A fitted model's guesses for real and hypothetical materials.

Calculations on PbInO(AsO<sub>4</sub>) (I4/mmm) with ML-r2SCAN meta-GGA yield a total (electronic + ionic) dielectric constant of 23.
Calculations on Cu<sub>2</sub>InAlS<sub>4</sub> (I-4) with ML-r2SCAN and r2SCAN+rVV10 yield a total (electronic + ionic) dielectric constant of 9.
With ML-r2SCAN+U and HSE06, we obtain for CrMoO<sub>3</sub> (P2<sub>1</sub>/c) a total (electronic + ionic) dielectric constant of 13.
With ML-r2SCAN and r2SCAN+rVV10, we obtain for GaPSe<sub>3</sub>S (P1) a total (electronic + ionic) dielectric constant of 9.
With ML-r2SCAN+U and HSE06, we obtain for Ca<sub>2</sub>AlVO<sub>6</sub> (P2<sub>1</sub>/c) a total (electronic + ionic) dielectric constant of 46.
With ML-r2SCAN and r2SCAN+rVV10, we obtain for In7Ge7HS11 (P-1) a total (electronic + ionic) dielectric constant of 24.
With ML-r2SCAN meta-GGA, we obtain for SrSiOSe2 (P212121) a total (electronic + ionic) dielectric constant of 9.
Calculations on B<sub>2</sub>V<sub>2</sub>O<sub>7</sub>F<sub>2</sub> (P-3) with ML-r2SCAN meta-GGA yield a total (electronic + ionic) dielectric constant of 10.